# A fitted model's guesses for possibly hypothetical materials

WMo7 in P4/mmm, (312) surface; ML-r2SCAN meta-GGA; surface energy: 3.32 J/m²
Ti₃ZnC₃ in Pmma, no. 51, (102) face; ML-r2SCAN+D4; work function: 3.97 eV
La₅Si₃N in I4/mcm, no. 140; ML-r2SCAN meta-GGA; resistivity at 300 K: 206 μΩ cm
La₂ZnTiO₆ in P2₁/c, no. 14, neutral oxygen vacancy, O-rich; ML-r2SCAN+U; formation energy: 5.77 eV